Estimates, from a fitted model

Columns: ML-estimated index of refraction; ML-estimated highest phonon frequency [cm^-1]; ML-estimated high-frequency dielectric constant
Nb0.7Ta0.3BO4 (I41/amd), 2.27 1067 5.1
NF₄CdCl₃, 1.60 1275 2.62
Al₆PbTe₁₀, 2.88 388 7.4
(NH₄)₂SnI₆, 2.09 2163 3.89
Rb2ScSn2NO6, 1.86 944 3.33
Rb₂NiCl₄(H₂O)₂, 1.60 2072 2.59
Ba₃AlH₃O₆, 1.77 2279 3.13
Mg₀.₉₂Zn₀.₀₈CO₃, 1.66 1497 2.67
CsGaAs₂O₇, 1.70 1015 2.94
KAl(SSe4)2, 2.49 444 5.8
Al₀.₂₂Ga₀.₇₈N, 2.27 742 4.84
BaTi(SiS3)3, 2.37 617 5.4
Zn₄SbAgO₇, 2.02 709 3.93
Sr₃Al₂Ge₃O₁₂, 1.78 882 3.18
Sr2NiSe4Cl2O10, 1.81 820 3.33
KGe₂BiO₆, 1.87 886 3.47
orthorhombic TiCl₂O₇ (Cmc2₁), 1.77 1183 3.22
Ba₃CuH₁₆Br₂O₁₁, 1.64 3518 2.69
CuH₁₂S₂Br₄N₂, 1.83 2856 3.28
NaCr(IrO3)2 (C2/c), 2.47 730 8.0
Rb₂NiCl₄, 1.59 337 2.57
Tl₂ZnSe₂O₁₄H₁₂, 1.64 2679 2.76
orthorhombic K₂CdGeO₄ (C222₁), 1.70 748 2.91
CdCu₂B₂Se₆, 2.83 681 7.3
C2SeO2N2, 1.79 2410 3.25
CdSn₂Se₄, 3.45 205 11.1
NaAl(SO4)2, 1.55 1300 2.49
Dy₂Zr₂O₇, 2.04 780 4.23
Tl2GeF6, 1.61 582 2.68
Cs₂K₂SiO₄, 1.64 871 2.71
Cs2ZnH12S2O14, 1.49 3194 2.24
K₃Pr(AsS₄)₂, 2.09 460 4.36